# Surrogate-model predictions for possibly hypothetical materials (not calculations)

## Pt in Fm-3m, dilute Al solute
ML-r2SCAN results
enthalpy of dissolution of the solute from its elemental form: -2.96 eV

## α-chromium, Zr in dilute solid solution
ML-r2SCAN results
enthalpy of dissolution of the solute from its elemental form: 1.79 eV

## Ni (nickel) in Im-3m, no. 229, Al in dilute solid solution
ML-r2SCAN results
enthalpy of dissolution of the solute from its elemental form: -1.56 eV